Estimates, from a fitted model

For each compound: ML-estimated atomic volume Ω [Å³]; ML-estimated bulk modulus [GPa]
C2/c BaS4O13 14.07 23.3
C2/c Li3Ba2NbN4 15.33 67
H8FeC2S2N4Cl 11.92 18.7
NaPrSe2 27.3 38.1
Fe4WO8 10.95 163
CsB5H5 14.06 13.8
BaSb2HF13 14.87 18.8
Pnma Sr3Sn1.51Bi1.49Se8 28.5 42.7
Cs2H4Ru0.3Ir0.7NCl5O3 20.1 12.9
Mn2InAlS4 22.3 42.5
Sr2As1.85Sb0.15S5 24.9 33.0
I-42d AgS2 19.95 53
Al2WCl8 27.5 11.7
HoFe2C2 11.68 150
Ba3Al7IO13 15.97 84
KIn5Se8 29.2 25.2
ScAg3As2Pt2O12 12.97 103
Eu4Si2N4F5 14.51 87
Pb3Ga3AsSi2O14 13.53 81
I41/a LiGaF4 10.91 56
Pb4P3 25.6 39.7
Ca0.8Ba0.2TiGeO5 12.46 109
YFeBr 22.7 43.5
Ag2S4Mo3 17.81 91